Output of a DFT surrogate for materials that may not exist:

Task: estimate the ML-HSE06 result for Al4RhF15 (R32, No. 155).
Answer: electronic permittivity 2.11

Task: estimate the ML-r2SCAN result for Bi2Ge2O7 (C2/m, No. 12).
Answer: electronic permittivity 4.39

Task: estimate the ML-r2SCAN and r2SCAN+rVV10 result for ZrSn2F8 (C2/m).
Answer: electronic permittivity 2.86

Q: What does ML-HSE06 give for ordered Mg0.25Hg0.75S (P-43m, No. 215)?
A: The electronic permittivity is 6.39.

Q: What does ML-r2SCAN give for K2CdThS4 (P2/m, No. 10)?
A: The electronic permittivity is 4.80.

Q: What does ML-r2SCAN give for Ag2ZnSiSe3S (Cm, No. 8)?
A: The electronic permittivity by r2SCAN is 6.81.

Task: estimate the ML-r2SCAN and r2SCAN+rVV10 result for Cs4US5 (P-1, No. 2).
Answer: electronic permittivity 4.15

Task: estimate the ML-r2SCAN and r2SCAN+rVV10 result for C10H11NO4S (P-1, No. 2).
Answer: electronic permittivity 2.90

Q: What does ML-HSE06, on the structure from r2SCAN give for K2CuTiO4 (P-1, No. 2)?
A: The electronic permittivity is 3.15.

Task: estimate the ML-r2SCAN result for K3MnSe2Cl (Amm2, No. 38).
Answer: electronic permittivity by r2SCAN 3.41

Task: estimate the ML-r2SCAN result for Hg2BeS3 (P3m1).
Answer: electronic permittivity 7.85

Task: estimate the ML-r2SCAN result for Sr3P4O13 (P-4).
Answer: electronic permittivity 2.58

Q: What does ML-r2SCANh give for ordered Mg3SrZr0.5Ti3.5O12 (R3, No. 146)?
A: The electronic permittivity is 4.36.

Q: What does ML-HSE06 give for CaSn2O5 (P-1, No. 2)?
A: The electronic permittivity is 3.63.

Q: What does ML-r2SCAN give for AgBa8Al12SbO24 (Cm, No. 8)?
A: The electronic permittivity by r2SCAN is 3.84.

Q: What does ML-r2SCAN give for PbSnS3 (Pnn2)?
A: The electronic permittivity by r2SCAN is 8.5.

Q: What does ML-HSE06 give for Ga2Si4O10(O2) (P-1, No. 2)?
A: The electronic permittivity is 2.51.

Q: What does ML-HSE06 give for BaAlSi5O2N7 (P1, No. 1)?
A: The electronic permittivity is 3.65.

Task: estimate the ML-r2SCAN result for MgAl2SnN4 (I-42m).
Answer: electronic permittivity by r2SCAN 4.88

Task: estimate the ML-HSE06 result for Sr4Ca2P3N9 (Cmc2_1, No. 36).
Answer: electronic permittivity 4.31

Task: estimate the ML-r2SCAN+U and HSE06 result for Bi2CuCoO6 (P2_1/c, No. 14).
Answer: electronic permittivity 9.7

Task: estimate the ML-r2SCAN result for Ca2PdWO6 (P2_1/c, No. 14).
Answer: electronic permittivity by r2SCAN 5.93

Q: What does ML-r2SCAN give for GaCu2AgSb4Te2S8 (C2/c)?
A: The electronic permittivity by r2SCAN is 11.6.

Q: What does ML-HSE06 give for Ca2DyMn4Se2O13 (R-3)?
A: The electronic permittivity is 3.83.